This document contains no calculations or measurements, only machine-learned estimates of what each named method would give. Some random noise has been added.

The segregation energy per dopant atom for one ruthenium atom in an interstitial position at the buried interface of Ga-covered Ge(001) (remark: an idealized interface), according to ML-predicted r²SCAN, is -3.7 eV.
Based on ML-predicted r²SCAN, the solute segregation energy (energy with the dopant at its preferred interface site less that with it in the semiconductor) for interstitial iron in the interfacial region of Pb/Si(111) (remark: an idealized interface) is estimated at -0.4 eV.
For the Rh2Ge/SiGe(001) interface with the Ti_i defect (remark: an idealized interface), the interfacial segregation energy at the ML-predicted r²SCAN level of theory is -1.3 eV.
Within the ML-predicted r²SCAN approximation, the best-site segregation energy (interface minus semiconductor interior) for substitutional tin located at the Ge(001)/Er5Si3 boundary (remark: an idealized interface) takes the value -0.41 eV.
In this work, the interface segregation energy (referenced to the dopant inside the semiconductor, negative if the best interface site attracts it) for an interface between Rh2Ge and Si(001) containing bismuth occupying one Si site (remark: an idealized interface) at the ML-predicted r²SCAN level is about -1.4 eV.
Using ML-predicted r²SCAN, we find that the segregation energy (negative when the best interface site is more stable than a site inside the semiconductor) for antimony substituting for Si at the interface between GdSi2 and Si(110) (remark: an idealized interface) is -1.33 eV.
With the ML-predicted r²SCAN functional, the segregation energy (dopant energy at the best interface site minus that inside the semiconductor) for substitutional carbon on the Si site at the interface that Si(001) forms with Er2Pt (remark: an idealized interface) works out to -1.3 eV.
In this work, the interfacial segregation energy for an interstitial chlorine atom at the Si(110) face beneath a layer of Ir2Si (Co2Si type) (remark: an idealized interface) at the ML-predicted r²SCAN level is about -2.22 eV.
For the interface segregation energy of the Tm (hcp)/SiGe(110) heterointerface hosting an extra platinum atom between lattice sites (remark: an idealized interface), ML-predicted r²SCAN yields -3.23 eV.
We report the ML-predicted r²SCAN segregation energy (minimum dopant energy over interface sites minus its energy within the semiconductor) for tellurium at a site normally held by Ge at the Yb/Ge(110) interface (remark: an idealized interface) as -3.3 eV.
Question: For a single manganese interstitial in the interfacial region of Sn (white tin)/Si(110) (remark: an idealized interface), what is the bulk-to-interface segregation energy in ML-predicted r²SCAN? Answer: -1.9 eV.
For the Os/Si(001) interface with the hafnium interstitial (remark: an idealized interface), ML-predicted r²SCAN gives the dopant segregation energy (positive if the dopant prefers the semiconductor interior to every interface site) as about -3.4 eV.
